# Machine-learning estimates for materials that may not exist (not calculations)

ML-DFT-r2SCAN run on SrTaS₃ (Pm3̄m, No. 221) finished: reflectance (λ = 550 nm) = 19 %
ML-DFT-r2SCAN run on Ti₁₂CuZn₃ (P4/mmm, No. 123) finished: −ε1/ε2 at 633 nm = 0.2
ML-r²SCAN+rVV10 with HSE06 band edges run on ordered Hg₀.₂₅Cd₀.₇₅Se (Pmn2₁, No. 31), Li(Hg), defect formation energy minimized over growth conditions (remark: further charges may be stable) finished: ΔEf(q = +1) with the Fermi energy at the VBM = 1.2 eV
ML-DFT-r2SCAN run on HfCoNi2 (Cmcm) finished: imaginary dielectric function ε2 (interband only) at 5 eV = 10
ML-DFT-r2SCAN run on BaZn2Ag2Sn2 (R-3m) finished: reflectance (λ = 650 nm) = 52 %
ML-DFT-r2SCAN run on Be15CrO16 (Cm) finished: electron effective mass along c = 9 m0
ML-DFT-HSE06 run on RbNdW₂O₈ (C2/c, No. 15), (101̄) surface plane, from the bulk band edges (remark: 4f levels left out) finished: electron affinity (EA) = 2.6 eV
ML-DFT-r2SCAN run on ScVGaCo₂Ir (Imma, No. 74) finished: E(lowest non-FM order) − E(FM) = -11 meV per magnetic atom
ML-r²SCAN+rVV10 run on amorphous Si–P–Se (43 at.% Si, 8 at.% P and 49 at.% Se) (remark: a learned potential made the glass) finished: CN_avg = 3
ML-DFT-r2SCAN run on MgCr₂C₃ (P3̄m1, No. 164) finished: imaginary dielectric function ε2 (interband only) at 1 eV = 23
ML-DFT-r2SCAN run on ScCu6Mn6 (Immm) finished: product of resistivity and electron mean free path along the most favourable axis = 17 ×10⁻¹⁶ Ω m²
ML-DFT-r2SCAN run on Y₂Ca₄ZnSn₃ (P4̄m2, No. 115) finished: imaginary dielectric function ε2 (interband only) at 1.25 eV = 17